Estimates for ideal, clean interfaces

Pm-3m CoGa(110) on P4/mmm TiAl(110) by ML-predicted r2SCAN+rVV10 → W_sep 3.29 J m⁻²
pyrite-type PdAs2(100) deposited on cubic ScSb(100) by ML-predicted r2SCAN+rVV10 → W_sep 1.33 J m⁻²
NaCl-type PaN(111) deposited on cubic LaPb3(111) by ML-predicted r2SCAN+rVV10 → W_sep 2.34 J m⁻²
inverse perovskite Ti3AlN(110) deposited on monoclinic Y2Si2O7(010) by ML-predicted r2SCAN+rVV10 (remark: this method failed a lab check: work of separation) → W_sep 2.68 J m⁻²
cubic CuI(110) deposited on hexagonal CdSe(11-20) by ML-predicted r2SCAN+rVV10 → W_sep 0.24 J m⁻²
cubic Fe(110) deposited on L12 TmIn3(100) by ML-predicted r2SCAN+rVV10 → W_sep 2.45 J m⁻²
cubic ScPd3(110) deposited on hexagonal NbN(10-11) by ML-predicted r2SCAN+rVV10 → W_sep 3.71 J m⁻²
I-42d ZnGeP2(101) on R3m BaTiO3(11-20) by ML-predicted r2SCAN+rVV10 → W_sep 0.95 J m⁻²
tetragonal NbAs(001) deposited on NaCl-type HgPo(110) by ML-predicted r2SCAN+rVV10 → W_sep 2.62 J m⁻²
hexagonal Mg(10-11) deposited on cubic VFeSb(110) by ML-predicted r2SCAN+rVV10 (remark: this method failed a lab check: work of separation) → W_sep 2.19 J m⁻²
Im-3m Mo(100) on P63/mmc Os(10-10) by ML-predicted r2SCAN+rVV10 → W_sep 5.83 J m⁻²
P6/mmm ThNi2(0001) on P21/c Co2Al9(101) by ML-predicted r2SCAN+rVV10 → W_sep 4.03 J m⁻²
P63/mmc Zr2N2S(0001) on R-3m Bi2Se3(0001) by ML-predicted r2SCAN+rVV10 → W_sep 0.29 J m⁻²
film of RuAl(110) on Sn-terminated orthorhombic perovskite-structured CaSnO3(010) by ML-predicted r2SCAN+rVV10 (remark: this method failed a lab check: a work of adhesion's change between two substrates) → W_sep 2.4 J m⁻²
Fm-3m Co2MnGa(110) on Pnma Pt2Ge3(001) by ML-predicted r2SCAN+rVV10 → W_sep 2.76 J m⁻²
tetragonal GeO2(100) deposited on cubic KCl(100) by ML-predicted r2SCAN+rVV10 → W_sep 0.35 J m⁻²